Estimates for ideal, clean interfaces

estimated r²SCAN+rVV10 predicts that Pm-3m CoAl(100) on I41/amd ThCl4(101) (remark: this method failed a lab check: work of separation) has a work of separation of 1.56 J/m².

estimated r²SCAN+rVV10 predicts that a film of ZrO₂(110) (Fm3̄m) on ZnTiO₃(101̄4) (R3̄) has a work of separation of 1.97 J/m².

estimated r²SCAN+rVV10 predicts that a film of ZrRh₃(111) (Pm3̄m) on Hf₂Ge(112) (I4/mcm) has a work of separation of 4.49 J/m².

estimated r²SCAN+rVV10 gives a film of Hf₃AlN(001) (Cmcm) on MoSe₂(0001) (P6₃/mmc) (remark: this method failed a lab check: work of separation) a work of separation of 1.32 J/m².

estimated r²SCAN+rVV10 gives a film of HfTe₂(0001) (P3̄m1) on Ba₂OTe(001) (P4/nmm) (remark: this method failed a lab check: work of separation) a work of separation of 0.39 J/m².

estimated r²SCAN+rVV10 gives a film of ScPd₃(111) (Pm3̄m) on NaNO₃(0001) (R3̄c) (remark: this method failed a lab check: work of separation) a work of separation of 0.64 J/m².

estimated r²SCAN+rVV10 gives Pm-3m TmMg(110) on Fm-3m Ag(111) a work of separation of 2.36 J/m².

estimated r²SCAN+rVV10 gives a film of AlP(110) (F4̄3m) on LaCrO₃(100) (Pnma) a work of separation of 2.3 J/m².

estimated r²SCAN+rVV10 gives a film of Mo₃B₂(110) (P4/mbm) on CoSi₂(111) (Fm3̄m) a work of separation of 4.38 J/m².

estimated r²SCAN+rVV10 predicts that a film of Bi₂Ru₂O₇(100) (Fd3̄m) on AlNbO₄(201̄) (C2/m) (remark: this method failed a lab check: work of separation) has a work of separation of 1 J/m².

estimated r²SCAN+rVV10 gives Ni(001)/PbF₂(110) (fluorite structure) (remark: this method failed a lab check: a work of adhesion's change between two substrates) a work of separation of 0.9 J/m².

estimated r²SCAN+rVV10 predicts that a film of PtGe(001) (Pnma) on C(111) (Fd3̄m) (remark: this method failed a lab check: work of separation) has a work of separation of 3.36 J/m².

estimated r²SCAN+rVV10 predicts that a film of Ru₅Si₃(010) (Pbam) on Ni₂B(101) (I4/mcm) has a work of separation of 4.21 J/m².

estimated r²SCAN+rVV10 predicts that a film of TiGe₂(010) (Fddd) on Rb₂P₃(001) (Fmmm) (remark: this method failed a lab check: work of separation) has a work of separation of 0.45 J/m².

estimated r²SCAN+rVV10 predicts that a film of MnGa(001) (P4/mmm) on ZrSi(010) (Cmcm) has a work of separation of 3.21 J/m².

estimated r²SCAN+rVV10 gives a film of Pd₃S(111) (Cmcm) on Na(100) (Im3̄m) a work of separation of 1.56 J/m².

estimated r²SCAN+rVV10 gives NiAl(110)/BaO(110) (rock salt structure) (remark: this method failed a lab check: a work of adhesion's change between two substrates) a work of separation of 1.32 J/m².

estimated r²SCAN+rVV10 predicts that a film of Nb₃Pt(111) (Pm3̄n) on Li(110) (Im3̄m) has a work of separation of 2.37 J/m².

estimated r²SCAN+rVV10 predicts that a film of Hf₂Ge(211) (I4/mcm) on BaHI(001) (P4/nmm) (remark: this method failed a lab check: work of separation) has a work of separation of 0.53 J/m².

estimated r²SCAN+rVV10 predicts that a film of TbHg(110) (Pm3̄m) on NiMnSb(111) (F4̄3m) has a work of separation of 2.61 J/m².

estimated r²SCAN+rVV10 predicts that Cu(001)/ZnAl₂O₄(001) (spinel structure) (remark: this method failed a lab check: a work of adhesion's change between two substrates) has a work of separation of 0.99 J/m².

estimated r²SCAN+rVV10 predicts that Al(001)/ZnO(112̄0) (wurtzite structure) (remark: this method failed a lab check: a work of adhesion's change between two substrates) has a work of separation of 1.88 J/m².

estimated r²SCAN+rVV10 gives a film of Mo₂C(010) (Pbcn) on NdBO₃(101) (Pnma) (remark: this method failed a lab check: work of separation) a work of separation of 1.68 J/m².

estimated r²SCAN+rVV10 gives a film of TmTl(110) (Pm3̄m) on Pd₃B(001) (Pnma) a work of separation of 3.13 J/m².

estimated r²SCAN+rVV10 gives a film of Fe₃Si(100) (Fm3̄m) on VTc(110) (Pm3̄m) a work of separation of 4.68 J/m².

estimated r²SCAN+rVV10 gives a film of Rh₂S₃(100) (Pbcn) on CsPbBr₃(100) (Pm3̄m) a work of separation of 0.63 J/m².

estimated r²SCAN+rVV10 gives a film of CsPbCl₃(110) (Pm3̄m) on La₂O₃(110) (Ia3̄) a work of separation of 0.71 J/m².

estimated r²SCAN+rVV10 gives a film of Ag(100) (Fm3̄m) on Co₂MnSi(111) (Fm3̄m) a work of separation of 2.66 J/m².

estimated r²SCAN+rVV10 gives a film of BN(0001) (P6₃/mmc) on Ag₅SbS₄(110) (Cmc2₁) a work of separation of 0.27 J/m².

estimated r²SCAN+rVV10 predicts that Pmmn Cu3Al(021) on P63mc MoN(10-11) has a work of separation of 2.99 J/m².

estimated r²SCAN+rVV10 gives a film of Ti(101̄0) (P6₃/mmc) on ZnWO₄(010) (P2/c) (remark: this method failed a lab check: work of separation) a work of separation of 3.15 J/m².

estimated r²SCAN+rVV10 gives Pnma Ru2Si(001) on Pmmn Cu3Al(001) a work of separation of 3.96 J/m².